These calculated values have been blurred a little, so none is exact

HfZrO4 (space group Pc), Sr on Hf's site next to W on Hf's site, an ordered alloy by approximate HSE06 (remark: some electrons of Sr_Hf–W_Hf(-6) may be the host's own; Sr_Hf–W_Hf(-6) may not be converged; some electrons of W_Hf(-6) may be the host's own; W_Hf(-6) may not be converged; the host may rearrange around W_Hf(-6)) → association energy (Fermi energy at the conduction band edge, > 0 is attractive) -0.6 eV
corundum (Al2O3), Hf substituting for Al complexed with La substituting for Al by approximate HSE06 → association energy (Hf(Al)^{+1} + La(Al)^{0} → (Hf(Al)–La(Al))^{+1}, > 0 is attractive) 0.32 eV
monoclinic HfO2 (space group P2_1/c, monoclinic), Mg substituting for Hf complexed with Y substituting for Hf by approximate HSE06 → association energy (neutral pair from neutral constituents, > 0 is attractive) 0.29 eV
C-type Y2O3, Ge substituting for Y complexed with N substituting for O by approximate HSE06 → association energy (Ge(Y)^{-1} + N(O)^{-1} → (Ge(Y)–N(O))^{-2}, > 0 is attractive) 0.29 eV
anatase TiO2 (space group I4_1/amd, tetragonal), F substituting for O complexed with N substituting for O by approximate HSE06 (remark: F_O–N_O(+6) has rearranged away from the named sites; F_O–N_O(+6) may not be converged) → association energy (F(O)^{+1} + N(O)^{+5} → (F(O)–N(O))^{+6}, > 0 is attractive) 0.23 eV
bixbyite In2O3, Sn substituting for In complexed with Zn substituting for In by approximate HSE06 → association energy (Fermi energy at the conduction band edge, > 0 is attractive) 0.33 eV
cubic BAs (space group F-43m), Be on B's site next to Si on B's site by approximate HSE06 → association energy (neutral pair from neutral constituents, > 0 is attractive) 2.33 eV
4H-SiC, Al substituting for Si complexed with a C self-interstitial by approximate HSE06 → association energy (Al(Si)^{0} + C(i)^{+2} + h⁺ → (Al(Si)–C(i))^{+3}, > 0 is attractive) 1.55 eV
zinc-blende GaAs (space group F-43m), N on As's site next to Si on As's site by approximate HSE06 → association energy (Fermi energy at the conduction band edge, > 0 is attractive) -0.09 eV
wurtzite GaN, As substituting for N complexed with Zn substituting for Ga by approximate HSE06 (remark: As_N–Zn_Ga can rearrange into a lower defect) → association energy (As(N)^{0} + Zn(Ga)^{-1} → (As(N)–Zn(Ga))^{-1}, > 0 is attractive) 0.57 eV
diamond cubic Si (space group Fd-3m, cubic), substitutional Ge impurity complexed with a substitutional Pt impurity by approximate HSE06 → association energy (Ge(Si)^{0} + Pt(Si)^{0} → (Ge(Si)–Pt(Si))^{0}, > 0 is attractive) -0.17 eV
low quartz (SiO2), Al substituting for Si complexed with an O vacancy by approximate HSE06 → association energy (Al(Si)^{-1} + V(O)^{+2} → (Al(Si)–V(O))^{+1}, > 0 is attractive) 3.06 eV
zircon-type HfSiO4, Ti substituting for Hf complexed with Y substituting for Hf by approximate HSE06 → association energy (Ti(Hf)^{0} + Y(Hf)^{-1} → (Ti(Hf)–Y(Hf))^{-1}, > 0 is attractive) 0.26 eV
2H-WSe2, W vacancy complexed with H in an interstitial position by approximate HSE06 → association energy (V(W)^{-2} + H(i)^{0} → (V(W)–H(i))^{-2}, > 0 is attractive) 1.95 eV
h-BN, Be substituting for B complexed with Si substituting for B by approximate HSE06 → association energy (Fermi energy at the valence band edge, > 0 is attractive) 0.09 eV
cubic diamond (C), single vacancy complexed with H in an interstitial position by approximate HSE06 → association energy (V(C)^{-1} + H(i)^{0} → (V(C)–H(i))^{-1}, > 0 is attractive) 6.01 eV
beta-Si3N4 (space group P63/m), Ge on Si's site next to Si on N's site by approximate HSE06 (remark: Ge_Si–Si_N(0) can rearrange into a lower defect; Ge_Si–Si_N can rearrange into a lower defect) → association energy (neutral pair from neutral constituents, > 0 is attractive) 1.83 eV
β-Ga2O3, Ca substituting for Ga complexed with Zn substituting for Ga by approximate HSE06 → association energy (neutral pair from neutral constituents, > 0 is attractive) 0.46 eV
zircon (ZrSiO4), La substituting for Zr complexed with P substituting for Si by approximate HSE06 → association energy (neutral pair from neutral constituents, > 0 is attractive) 6.08 eV
Si2N2O (space group Cmc21), O on N's site next to a vacancy of Si by approximate HSE06 (remark: O_N–v_Si can rearrange into a lower defect; the host may rearrange around v_Si(-2); v_Si can rearrange into a lower defect) → association energy (O(N)^{+1} + V(Si)^{-2} → (O(N)–V(Si))^{-1}, > 0 is attractive) 3.53 eV
wurtzite ZnO, Mg substituting for Zn complexed with Sn substituting for Zn by approximate HSE06 → association energy (Mg(Zn)^{0} + Sn(Zn)^{+1} → (Mg(Zn)–Sn(Zn))^{+1}, > 0 is attractive) -0.29 eV
wurtzite AlN, Zn substituting for Al complexed with an Al vacancy by approximate HSE06 (remark: Zn_Al–v_Al can rearrange into a lower defect; v_Al can rearrange into a lower defect) → association energy (Zn(Al)^{-1} + V(Al)^{+1} → (Zn(Al)–V(Al))^{0}, > 0 is attractive) 0.63 eV
monoclinic ZrO2 (space group P21/c), Hf on Zr's site next to Mg on Zr's site by approximate HSE06 → association energy (Hf(Zr)^{0} + Mg(Zr)^{-2} → (Hf(Zr)–Mg(Zr))^{-2}, > 0 is attractive) 0.22 eV